According to ML-r2SCAN+rVV10, the (10-3) surface of La2Si2O7 (P21/m) has an ionisation energy of 6.34 eV.
According to ML-r2SCAN, Bi2Ir7Pt (P-1) has a plasma frequency ω$_p$ of 3.52 eV.
According to ML-r2SCAN, PdRe$_2$Al$_2$Sc$_3$O$_9$ (P2$_1$/m, monoclinic) has a shear modulus G of 90 GPa.
At the ML-r2SCAN level, a-Ge$_{23}$Te$_{11}$S$_{66}$ (remark: a learned potential made the glass) shows a static k value of 7.06.
At the ML-r2SCAN+rVV10 level, TlAsS2 (R3m) shows an estimated band gap of 0.81 eV.
At the ML-r2SCAN+rVV10 level, C16H20Cl2N4O4 (C2) shows an estimated band gap of 3.11 eV.
At the ML-HSE06 level, Rh$_2$H$_{14}$F$_2$Fe$_2$N$_2$O$_{10}$S$_2$ (P-1, triclinic) shows a high-frequency relative permittivity of 2.93.
According to ML-r2SCAN, ordered Ti$_{0.25}$Zr$_{0.75}$O$_2$ (Pmmm, orthorhombic) (temperature: 300) has a r2SCAN-BTE orientationally averaged lattice thermal conductivity at room temperature in the isotopically pure limit of 6.2 W m⁻¹ K⁻¹.